AlBSb2 (No. 155) by ML-r²SCAN+rVV10 and r²SCAN -> max. coupling kt² 0.13 %
TaRu3Y2 (No. 166) by ML-r2SCAN -> intensity reflection coefficient at 633 nm 59.2 %
MnMoSc2 (No. 123) by ML-r2SCAN -> minimum plasma energy ħω_p 2.26 eV
K4MgP14 (P2/c) by ML-r2SCAN -> predicted direct band gap deformation potential ∂Eg,dir/∂ln V 1.12 eV
BaRhN3 (Cmmm) by ML-r2SCAN -> RMS Fermi velocity 3.19 ×10⁵ m/s
Sc4BBr6 (No. 55) by ML-r²SCAN+rVV10 -> minimum plasma energy ħω_p 0.42 eV
CuLa3SiSe7 (No. 173) by ML-r²SCAN+rVV10 -> pressure derivative of the band gap -22 meV/GPa
GaSeO4F (No. 15) by ML-r2SCAN -> width of the largest phonon bandgap 257 1/cm